Surrogate-model predictions

Compound  Space group  System  Functional  Remark  Result
In0.5Ga0.5As, with In and Ga in alternate (001) planes (the real alloy is mostly random)  -  Ti atom occupying an In site next to the As vacancy  estimated HSE06  -  binding energy (positive if they attract) (Fermi level at mid-gap) -0.37 eV
bulk 2H-MoS2  -  empty Mo lattice site paired with Sc substituting for Mo at nearest-neighbour distance  ML-HSE06  -  fixed-charge binding energy for Sc_Mo(-1) + v_Mo(-1) → Sc_Mo–v_Mo(-2) 0.76 eV
HfO2  Pca21  Lu_Hf-Na_Hf complex  ML-estimated HSE06  -  stabilization energy of the pair in Lu_Hf(-1) + Na_Hf(+1) → Lu_Hf–Na_Hf(0) 0.67 eV
α-Al2O3  -  Al vacancy and Fe at an interstitial site side by side  surrogate HSE06  shallow levels aren't counted  transition level below conduction band (-1/-2) 3.34 eV
ZrSiO4  I41/amd  In occupying one Zr site with the C_O substitutional defect as its nearest neighbour  surrogate HSE06  shallow levels aren't counted  thermodynamic charge transition level (+5/+3) from the valence band 1.91 eV
diamond  -  Se(C) diffusing via V(C), q = -2  ML-predicted HSE06  -  long-range migration barrier 9.04 eV
zinc-blende GaAs  F-43m  one Se atom in place of a host As atom directly beside an interstitial O atom  ML-predicted HSE06  -  binding energy for all-neutral constituents 0.11 eV
zinc-blende CdTe  -  single Re atom replacing Cd immediately neighbouring Mo on the Cd sublattice  ML-HSE06  shallow levels aren't counted  transition level for +2/+1 relative to the VBM 0.43 eV
anatase TiO2  -  Mg at a Ti site paired with a C interstitial  ML-predicted HSE06  -  neutral-state association energy 5.48 eV
Hf0.5Zr0.5O2 in hafnia's polar orthorhombic form, with Hf and Zr in alternate (001) planes  -  Al on Hf's site next to Ge on Zr's site  ML-estimated HSE06  -  reaction energy gain for Al_Hf(-1) + Ge_Zr(-2) → Al_Hf–Ge_Zr(-3) 0.08 eV
zinc-blende ZnS  F-43m  Al on Zn's site next to Y on Zn's site  ML-estimated HSE06  shallow levels aren't counted  location of ε(+2/0) above the valence band edge 2.78 eV
Ge  Fd-3m  Fe interstitial carrying total charge +3, diamond-cubic  estimated HSE06  -  migration barrier 0.68 eV
wurtzite AlN  -  calcium at an aluminum site next to a chlorine atom occupying a nitrogen site  surrogate HSE06  -  binding energy (attraction positive) for Ca_Al(0) + Cl_N(+2) → Ca_Al–Cl_N(+2) 0.64 eV
hexagonal La2O3  -  single Ga atom replacing La adjacent to one Ni atom in place of a host La atom  ML-predicted HSE06  shallow levels aren't counted  E_C − ε(0/-1) 4.08 eV
bixbyite Y2O3  -  Te substituting O and migrating via a O vacancy [0]  ML-estimated r2SCAN  -  migration barrier 3.13 eV
SiGe, ordered as zinc blende (the real alloy is random)  -  1NN complex of Bi occupying one Ge site with substitutional Ag on the Ge site  estimated HSE06  -  binding energy (positive if they attract) (Ag_Ge(0) + Bi_Ge(+1) → Ag_Ge–Bi_Ge(+1)) 0.12 eV